{"formula": "In₀.₄₃₇₅Ga₀.₅₆₂₅As/In₀.₂₅Al₀.₇₅As₀.₁₂₅P₀.₈₇₅ heterojunction, strained to InP (001)", "xc": "ML-HSE06 + spin-orbit coupling", "remark": "this method failed a lab check", "conduction band lineup (In₀.₂₅Al₀.₇₅As₀.₁₂₅P₀.₈₇₅ measured from In₀.₄₃₇₅Ga₀.₅₆₂₅As) [eV]": 0.5}
{"formula": "amorphous Si76Y20B4 oxynitride with 35% N", "xc": "ML-r2SCAN+rVV10", "remark": "a learned potential made the glass", "formation energy per atom [eV/atom]": -2.4}